Machine-learning estimates, not calculations

P63/mmc Cr2AlC(0001) on Cc Cu2SiS3(010) | ML-r2SCAN+rVV10 (remark: this method failed a lab check: work of separation) | work of separation: 3.1 J/m²